Estimated by a model fitted to DFT

Crystal & System & Functional & Binding energy (positive if they attract) (Hf_Ca(0) + P_Ca(-1) → Hf_Ca–P_Ca(-1)) [eV] \\
\hline
fluorite CaF2 & first-neighbour pair formed by a single P atom replacing Ca and one Hf atom in place of a host Ca atom & surrogate HSE06 & 2.78 \\